These calculated values have been blurred a little, so none is exact

{"formula": "monoclinic hafnium oxide", "case": "Al–Sc complex (Al_Hf–Sc_Hf)", "xc": "approximate HSE06", "binding energy (positive if they attract) (Al_Hf(-1) + Sc_Hf(-1) → Al_Hf–Sc_Hf(-2)) [eV]": 0.23}
{"formula": "gallium arsenide", "case": "B–Be complex (B_Ga–Be_Ga)", "xc": "approximate HSE06", "binding energy (positive if they attract) (B_Ga(0) + Be_Ga(-1) → B_Ga–Be_Ga(-1)) [eV]": -0.06}
{"formula": "alpha-quartz silica", "case": "Ga–Sn complex (Ga_Si–Sn_Si)", "xc": "approximate HSE06", "remark": "some electrons of Ga_Si–Sn_Si(-2) may be the host's own", "binding energy (positive if they attract) (Ga_Si(-1) + Sn_Si(-1) → Ga_Si–Sn_Si(-2)) [eV]": -0.81}
{"formula": "gallium nitride", "case": "Fe–vacancy complex (Fe_Ga–V_Ga)", "xc": "approximate HSE06", "binding energy (positive if they attract) (Fe_Ga(0) + v_Ga(-2) → Fe_Ga–v_Ga(-2)) [eV]": 0.61}